At the ML-HSE06 level, Pb on Bi's site in Bi2S3 [Pnma] (remark: further charges may be stable) shows a (0/-1) CTL below the CBM of 1.61 eV.
According to ML-HSE06, C on N's site in Mg3N2 [Ia-3] (remark: further charges may be stable) has a (0/-1) CTL below the CBM of 1.11 eV.
At the ML-DD-RSH-CAM level, a Li-for-Zn substitution in tetragonal AsOYZn [P4/nmm] (remark: further charges may be stable) shows a (0/-1) CTL below the CBM of 1.83 eV.
At the ML-HSE06 level, an O vacancy in orthorhombic O6Ti3Zn [Cmmm] (remark: further charges may be stable) shows a (0/-1) CTL below the CBM of 0.44 eV.
According to ML-DD-RSH-CAM, a Mg-for-In substitution in cubic ordered InAs0.875P0.125 [F-43m] (remark: further charges may be stable) has a (0/-1) CTL below the CBM of 0.53 eV.
At the ML-HSE06 level, a Dy-for-Ba substitution in monoclinic BaCl2In2O6Sr3 [P21] (remark: further charges may be stable; 4f levels left out) shows a (0/-1) CTL below the CBM of 0.11 eV.
At the ML-DD-RSH-CAM level, a Te vacancy in monoclinic Cu2GeO2SiTe2 [C2] (remark: further charges may be stable) shows a (0/-1) CTL below the CBM of 0.59 eV.
At the ML-r2SCAN+rVV10 with HSE06 band edges level, a Se-on-Zn antisite defect in monoclinic ordered ZnS0.5Se0.5 [Cm] (remark: further charges may be stable) shows a (0/-1) CTL below the CBM of 0.86 eV.
At the ML-HSE06 level, a N vacancy in orthorhombic N8OSi6Sr [Imm2] (remark: further charges may be stable) shows a (0/-1) CTL below the CBM of 1.65 eV.
According to ML-r2SCAN with HSE06 band edges, a N-on-Ga antisite defect in tetragonal Ca3Ga2Hf3N9Sc [I-4] (remark: further charges may be stable) has a (0/-1) CTL below the CBM of 1.52 eV.
At the ML-r2SCAN with HSE06 band edges level, a Be-for-B substitution in tetragonal Ag2BGaS4 [I-4] (remark: further charges may be stable) shows a (0/-1) CTL below the CBM of 2.72 eV.
According to ML-HSE06, a Cu vacancy in monoclinic Cu4RbScSe2Te2 [C2/m] (remark: further charges may be stable) has a (0/-1) CTL below the CBM of 1.20 eV.
At the ML-r2SCAN+rVV10 with HSE06 band edges level, an O vacancy in monoclinic C16H6O8Sr2 [C2/m] (remark: further charges may be stable) shows a (0/-1) CTL below the CBM of 0.28 eV.
According to ML-HSE06, a Mg-for-Si substitution in orthorhombic Cu2S2SeSi [Imm2] (remark: further charges may be stable) has a (0/-1) CTL below the CBM of 1.19 eV.
At the ML-r2SCAN+rVV10 with HSE06 band edges level, a H interstitial defect in orthorhombic K2Te3 [Pnma] (remark: further charges may be stable) shows a (0/-1) CTL below the CBM of 0.54 eV.
At the ML-DD-RSH-CAM level, a C-for-O substitution in cubic Cu2O [Pn-3m] (remark: further charges may be stable) shows a (0/-1) CTL below the CBM of 1.10 eV.
According to ML-HSE06, C on P's site in AcLaHgP6 [R3m] (remark: further charges may be stable) has a (0/-1) CTL below the CBM of 0.39 eV.
According to ML-HSE06, a Ti-for-Ta substitution in triclinic Li8O9Ta2 [P-1] (remark: further charges may be stable) has a (0/-1) CTL below the CBM of 4.35 eV.
At the ML-HSE06 level, a S-for-Te substitution in B3 MgTe (remark: further charges may be stable) shows a (0/-1) CTL below the CBM of 0.07 eV.
At the ML-HSE06 level, a Cu-for-Sb substitution in cubic AgBa2Sb [Fm-3m] (remark: further charges may be stable) shows a (0/-1) CTL below the CBM of 0.31 eV.
According to ML-r2SCAN+rVV10 with HSE06 band edges, In on Ag's site in LiIn2Si3AgGe9Te19 [Cc] (remark: further charges may be stable) has a (0/-1) CTL below the CBM of 0.17 eV.
According to ML-HSE06, a Mo-for-As substitution in tetragonal As2Hg [P43212] (remark: further charges may be stable) has a (0/-1) CTL below the CBM of 0.31 eV.
According to ML-r2SCAN with HSE06 band edges, As vacancy in MgAl2SiAs4 [I-42m] (remark: further charges may be stable) has a (0/-1) CTL below the CBM of 0.66 eV.
According to ML-HSE06, a Se-on-Al antisite defect in rhombohedral Al2SeTe2 [R-3m] (remark: further charges may be stable) has a (0/-1) CTL below the CBM of 0.89 eV.